Estimates, from a fitted model

For each compound: ML-estimated band gap [eV]; ML-estimated elastic modulus E [gigapascals]
AgAl₀.₂₁Ga₀.₇₉O₂ is 2.6 139
PbMo₀.₇W₀.₃O₄ is 3.4 62
Fe₀.₉₂Co₀.₀₈S is 0.61 92
AlNdNi₂O₅ is 3.1 198
PbCd₂V₂Na₂O₁₀ is 2.7 86
CdGe₀.₉₉Sn₀.₀₁P₂ is 1.7 95
BaCeGe2S6 (Pmc21) is 2.3 53
SiAl₂PbS₆ is 2.9 51
GaP0.55Sb0.45 is 1.5 107
Lu₀.₅₅Nd₀.₄₅VO₄ is 3.6 131
Gd₀.₂Er₀.₈AgTe₂ is 1.2 56
CsSrAlBr6 is 5.6 16.0
CsCo₀.₈Ni₀.₂C₃O₃ is 3.0 36.0
YTlSe₂ is 1.5 60
Na2Cd2S3 is 2.7 43.0
P2Se2.2Te0.8 is 1.8 29.0
Ba₂ZnCu₂S₂O₂ (No. 139) is 2.6 105
AgScS₂ is 2.1 71
Ba2SrCoSiS6 is 2.2 59
Sr₂As₂Te₃O₂ is 1.3 47.2
Al₀.₁C₀.₉ is 1.7 303
CuO3 is 1.7 63
Li₂SbPO₆ is 5.1 119
TlRb₂KCl₆ is 3.2 18.3